A fitted model's guesses for materials that may not exist (not first-principles results)

Compound; Functional; Remark; Result
ScAlO3(100)/InS(010) interface; ML-r²SCAN+rVV10; this method failed a lab check; W_sep 1.07 J/m^2
amorphous Si92Zr8 oxynitride with 55% N; ML-r²SCAN with HSE06's shift; "a learned potential made the glass; this method failed a lab check"; predicted Tauc gap 3.86 eV